Surrogate-model predictions

Compound	Symmetry	Case	Functional	Remark	Result
β-Si3N4	-	B on the Si sublattice immediately neighbouring a single As atom replacing N	estimated HSE06	-	energy released by the reaction As_N(+2) + B_Si(0) + h⁺ → As_N–B_Si(+3) 2.89 eV
4H-SiC	P63mc	F at a site normally held by C adjacent to F at a site normally held by C	ML-estimated HSE06	shallow levels aren't counted	position of the +2/0 level above the VBM 2.15 eV
ferroelectric orthorhombic HfO2	-	vacant Hf site with Al occupying one Hf site as its nearest neighbour	surrogate HSE06	-	binding energy with the Fermi level at the host's own trapped hole's level 0.98 eV
α-quartz SiO2	-	K_i interstitial beside the O vacancy	ML-estimated HSE06	shallow levels aren't counted	+3/+1 thermodynamic level (from VBM) 1.79 eV
theta-Al2O3	-	nearest-neighbor pair of a nickel atom at an interstitial site and phosphorus replacing an aluminum atom	ML-predicted HSE06	-	binding energy with pair and constituents neutral 1.15 eV
SiGe, ordered as zinc blende (the real alloy is random)	-	complex of an As_Si substitution and gallium in place of one germanium atom	ML-predicted HSE06	-	binding energy for all-neutral constituents 1.71 eV
cubic BN	-	Ga_B substitutional defect as a nearest neighbour of an empty B lattice site	ML-HSE06	shallow levels aren't counted	ε(0/-1) measured down from the conduction band edge 3.81 eV
wurtzite AlN	P63mc	complex of Be at a site normally held by Al and As occupying one N site at nearest-neighbour separation	ML-estimated HSE06	-	energy lowering upon pairing, As_N(+2) + Be_Al(0) → As_N–Be_Al(+2) 2.57 eV
monoclinic ZrO2	-	Nb on the Zr sublattice in the first coordination shell of Nb on the Zr sublattice	surrogate HSE06	-	energy released by the reaction Nb_Zr(-1) + Nb_Zr(0) → Nb_Zr–Nb_Zr(-1) 0.15 eV
LaAlO3	R-3c	migration of interstitial calcium, rhombohedral, charge +2	ML-predicted HSE06	-	long-range migration barrier 1.54 eV
HfZrO4	Pc	In substituting for Zr adjacent to W substituting for Hf, an ordered alloy	surrogate HSE06	-	neutral-state association energy 3.07 eV
zinc-blende InP	F-43m	Ca_In-Ga_P complex	ML-estimated HSE06	-	binding energy at E_F = the valence band's top 1.58 eV